Machine-learning estimates for possibly hypothetical materials (not simulated directly).

[ML-r²SCAN] Al₈Cu₃Si₃ (space group C2/m, no. 12): interband imaginary permittivity ε″ at 5 eV = 5.32
[ML-r²SCAN] lanthanum platinum arsenide LaPtAs (space group P6₃/mmc, no. 194): resistivity scaling figure of merit ρλ for the best axis = 55.5 ×10⁻¹⁶ Ω m²
[ML-r²SCAN] intermetallic Y₃Mg₃ZnFe₂ (space group P6̄2m, no. 189): elastic stiffness constant C44 = 42.3 GPa
[ML-r²SCAN] hafnium cobalt silicide HfCoSi₃ (space group I4mm, no. 107): magnetic moment per atom = 0.000 Bohr magnetons per atom
[ML-r²SCAN] intermetallic SmBiSn (space group I4̄2d, no. 122) (remark: 4f moments left out): magnetic moment per atom = 0.000 Bohr magnetons per atom
[ML-r²SCAN] intermetallic PdAgAu₆ (space group Amm2, no. 38): LSPR quality factor −ε′/ε″ (λ = 633 nm) = 0.85
[ML-r2SCAN+rVV10] PbBrF (lead bromofluoride) (space group Pnma, no. 62): highest LO phonon frequency at Γ = 325 1/cm
[ML-r²SCAN] intermetallic Li₂VMo (space group P6̄m2, no. 187): resistivity × MFP, worst axis = 71 ×10⁻¹⁶ Ω m²